Surrogate-model predictions

{"compound": "HfO2", "space_group": "Pca21", "system": "Au migration by the interstitial mechanism, polar orthorhombic, charge +1", "method": "ML-DFT (r2SCAN)", "migration barrier [eV]": 1.22}
{"compound": "bixbyite scandia", "space_group": "Ia-3", "system": "migration of the Cu interstitial, doubly positive", "method": "estimated DFT (r2SCAN)", "migration barrier [eV]": 1.29}
{"compound": "wurtzite zinc oxide", "space_group": "P63mc", "system": "vacancy-assisted diffusion of substitutional B on Zn sites, singly negative", "method": "surrogate hybrid DFT (HSE06)", "migration barrier [eV]": 2.09}
{"compound": "Cu2O", "space_group": "Pn-3m", "system": "N migration by the interstitial mechanism, cuprite, charge +3", "method": "ML-predicted DFT (r2SCAN)", "migration barrier [eV]": 0.85}
{"compound": "3C-silicon carbide", "space_group": "F-43m", "system": "vacancy-assisted diffusion of substitutional Ba on C sites, doubly positive", "method": "ML-predicted DFT (r2SCAN)", "migration barrier [eV]": 5.89}
{"compound": "corundum aluminum oxide", "space_group": "R-3c", "system": "migration of the Cu interstitial, net charge 0", "method": "surrogate hybrid DFT (HSE06)", "migration barrier [eV]": 1.51}
{"compound": "TiO2", "space_group": "I41/amd", "system": "As migration by the interstitial mechanism, anatase, charge +1", "method": "estimated hybrid DFT (HSE06)", "migration barrier [eV]": 1.31}
{"compound": "α-quartz germania", "space_group": "P3121", "system": "migration of the Mn interstitial, triply positive", "method": "estimated DFT (r2SCAN)", "migration barrier [eV]": 0.41}